Estimated by a model fitted to DFT

cubic diamond (C), Ag substituting for C next to Ca in place of one C atom; ML-HSE06 (remark: shallow levels aren't counted); 0/-1 level relative to the VBM 2.09 eV
2H-WS2 [P63/mmc], Mn on W's site next to Sr on W's site; surrogate HSE06 (remark: shallow levels aren't counted); transition level above valence band (0/-1) 0.34 eV
4H-SiC [P63mc], Ga on Si's site next to Lu on Si's site; estimated HSE06 (remark: shallow levels aren't counted); 0/-1 ionization level above the VBM 0.57 eV
beta-Si3N4 [P63/m], single C atom replacing Si and the C-on-Si substitution on neighbouring sites; ML-estimated HSE06 (remark: shallow levels aren't counted); thermodynamic charge transition level (-2/-4) from the valence band 4.86 eV
α-quartz SiO2, single Na atom replacing Si paired with Cu at an interstitial site at nearest-neighbour distance; ML-predicted HSE06 (remark: shallow levels aren't counted); E(+3/+2) − E_VBM 0.01 eV
cubic BN, interstitial F atom paired with interstitial Li at nearest-neighbour distance; estimated HSE06 (remark: shallow levels aren't counted); thermodynamic charge transition level (+1/0) from the valence band 0.63 eV
bixbyite In2O3, first-neighbour pair formed by the Si_O substitutional defect and a single Zr atom replacing In; estimated HSE06 (remark: shallow levels aren't counted); ε(+5/+3) referenced to the valence band edge 1.56 eV
Si, complex of a hydrogen substitutional and interstitial vanadium; estimated HSE06 (remark: shallow levels aren't counted); transition level ε(1+/0) measured from the VBM 0.46 eV
rhombohedral LaAlO3, Fe on La's site next to Ge on La's site; ML-predicted HSE06 (remark: shallow levels aren't counted); transition level for -2/-3 relative to the VBM 4.94 eV
wurtzite GaN [P63mc], substitutional C on the N site and a single Ni atom replacing Ga side by side; ML-HSE06 (remark: shallow levels aren't counted); 0/-1 ionization level above the VBM 1.38 eV
monoclinic HfO2, Cd on Hf's site next to Mg on Hf's site; ML-HSE06 (remark: shallow levels aren't counted); location of ε(-2/-4) above the valence band edge 2.06 eV
Hf0.5Zr0.5O2 in hafnia's polar orthorhombic form, with Hf and Zr in alternate (001) planes, substitutional copper on the zirconium sublattice beside silver substituting for hafnium; surrogate HSE06 (remark: shallow levels aren't counted); -4/-5 level, VBM-referenced 2.39 eV
bixbyite Y2O3, K_Y-F_i pair; estimated HSE06 (remark: shallow levels aren't counted); transition level above valence band (-2/-3) 2 eV
beta-Ga2O3, complex of Mo replacing a Ga atom and a Zr_Ga substitution; surrogate HSE06 (remark: shallow levels aren't counted); thermodynamic charge transition level (+3/+2) from the valence band 1.7 eV
bulk 2H-MoS2, Ga on Mo's site next to Nb on Mo's site; ML-HSE06 (remark: shallow levels aren't counted); transition level above valence band (-2/-3) 0.96 eV
B1 MgO, complex of one Be atom in place of a host Mg atom and substitutional B on the Mg site at nearest-neighbour separation; estimated HSE06 (remark: shallow levels aren't counted); transition level for +2/+1 relative to the VBM 0.35 eV
wurtzite AlN, Ga in place of one N atom next to Sn substituting for Al; estimated HSE06 (remark: shallow levels aren't counted); transition level above valence band (+4/+3) 0.43 eV
fluorite CaF2, complex of substitutional Ga on the Ca sublattice and an O atom occupying a F site; surrogate HSE06 (remark: shallow levels aren't counted); thermodynamic charge transition level (0/-2) from the valence band 8.02 eV
zircon, ZrSiO4, W on Zr's site next to interstitial Mn; surrogate HSE06 (remark: shallow levels aren't counted); location of ε(+1/0) above the valence band edge 4.47 eV
hexagonal La2O3 [P-3m1], 1NN complex of the P-on-O substitution with In substituting for La; ML-estimated HSE06 (remark: shallow levels aren't counted); E(+5/+3) − E_VBM 2.16 eV
tetragonal SrTiO3, Ag on the Ti sublattice in the first coordination shell of one Al atom in place of a host Ti atom; surrogate HSE06 (remark: shallow levels aren't counted); ε(-1/-2) − E_V 0.81 eV
zinc-blende GaAs, complex of W replacing a Ga atom and an As atom at an interstitial site; surrogate HSE06 (remark: shallow levels aren't counted); thermodynamic charge transition level (+2/+1) from the valence band 0.43 eV
α-Al$_{2}$O$_{3}$ [R$\bar{3}$c], vanadium at an interstitial site adjacent to P incorporated on the O sublattice; ML-HSE06 hybrid DFT (remark: shallow levels aren't counted); transition level (4+/3+) above E$_{v}$ 1.38 eV
zinc-blende InP [F-43m], substitutional C on the P site immediately neighbouring Ga on the P sublattice; ML-predicted HSE06 (remark: shallow levels aren't counted); energy of the +1/0 transition above the valence band top 0.36 eV